compound; method; γ_int [J m-2]
Si(111)/Pd2As interface, with As segregation; ML-r²SCAN; -0.21
RhBi2 on O-terminated diamond(111); ML-r²SCAN; -1.80
AlGaAs2(001)/AuSn interface; ML-r²SCAN; 0.70
AlGaN2(10-10)/RhSn2 interface; ML-r²SCAN; 1.91
H-terminated diamond(100)/HfB2 interface; ML-r²SCAN; 3.34
3C-SiC(100)/ErSi interface; ML-r²SCAN; 2.06
InP(110)/ReSi interface; ML-r²SCAN; 1.50
Si(100)/Sc3CoC4 interface; ML-r²SCAN; 0.32
c-BN(001)/Pt5Ga3 interface; ML-r²SCAN; 4.13
Si(110)/ScNi5 interface; ML-r²SCAN; -1.08
GaP(100)/Ir interface; ML-r²SCAN; 0.80
Sm on β-Ga2O3(100); ML-r²SCAN; -6.56
AlSb(110)/Sc5Si3 interface; ML-r²SCAN; 0.38
c-BN(110)/Ir2P interface; ML-r²SCAN; 3.47
AlSb(001)/Ir interface; ML-r²SCAN; -0.26
Ru on AlGaN2(0001); ML-r²SCAN; 2.36
diamond(110)/Ti2Ga3 interface; ML-r²SCAN; 3.33
Lu on H-terminated diamond(111); ML-r²SCAN; 0.15
In on β-Ga2O3(-201); ML-r²SCAN; 0.64
AlGaN2(0001)/Ni2Ge interface; ML-r²SCAN; 1.73
GaAs(110)/YB12 interface; ML-r²SCAN; 1.68
AlAs(001)/TiB interface; ML-r²SCAN; 1.42
CdTe(110)/Cr3Si interface; ML-r²SCAN; 2.16
Pd5B2 on GaP(001); ML-r²SCAN; 0.63